crystal & space group & method & resistivity times mean free path along worst axis [×10⁻¹⁶ Ω m²] \\
\hline
yttrium magnesium carbide Y$_3$MgC$_4$ & Immm & ML-r²SCAN & 37.5 \\
Pt3Zn2Ga & P-3m1 & ML-r²SCAN & 9.2 \\
lanthanum iridium gallium silicide LaIr$_2$GaSi & P4/nmm & ML-r²SCAN & 20.7 \\
NiAg$_3$Al$_6$ intermetallic & Pnnm & ML-r²SCAN & 25.5 \\
strontium hafnium rhodium germanide Sr$_2$HfRh$_4$Ge$_3$ & P-4m2 & ML-r²SCAN & 47.2 \\
hafnium silicide Hf$_5$Si & P4/mmm & ML-r²SCAN & 25.6 \\
Ho-Ni-Au compound HoNi₅Au₃ & Pnma & ML-r²SCAN & 21.2 \\
Ca2NiGe3 & Pmm2 & ML-r²SCAN & 30.4 \\
tantalum niobium antimonide Ta$_4$Nb$_3$Sb & P4/mmm & ML-r²SCAN & 15.6 \\
strontium iridium boride Sr$_3$Ir$_8$B$_6$ & Fmmm & ML-r²SCAN & 36.0 \\
lanthanum ruthenium boride LaRu$_2$B$_2$ & I4/mmm & ML-r²SCAN & 33.2 \\
palladium platinum phosphide Pd$_3$PtP & Pnma & ML-r²SCAN & 22.3 \\
iron zinc boride Fe$_5$Zn$_2$B$_2$ & Cmce & ML-r²SCAN & 23.8 \\
Ba$_3$PtSn$_3$ intermetallic & C2/m & ML-r²SCAN & 116 \\
Nb5S8 & P63/mmc & ML-r²SCAN & 115 \\
Y$_{10}$Sc$_5$Fe$_{12}$Ni$_6$Pd$_3$ & Cmmm & ML-r²SCAN & 48.6 \\